Estimates for ideal, clean interfaces

Task: estimate the surrogate r²SCAN+rVV10 result for P63/mmc Ti2GaC(0001) on Fm-3m YB12(111).
Answer: work of separation 8.5 J/m²

Task: estimate the surrogate r²SCAN+rVV10 result for Mo2N(001) with a Cr(110) overlayer.
Answer: work of separation 3.9 J/m²

Q: What does surrogate r²SCAN+rVV10 give for SrAg5(10-10) with an Ag(111) overlayer?
A: The work of separation is 1.8 J/m².

Q: What does surrogate r²SCAN+rVV10 give for RbTmS2(10-14) with a MoP(10-11) overlayer (remark: this method failed a lab check: work of separation)?
A: The work of separation is 1.2 J/m².